HfIr4Rh (space group F-43m)
functional: ML-r²SCAN
lowest plasmon: 12.9 eV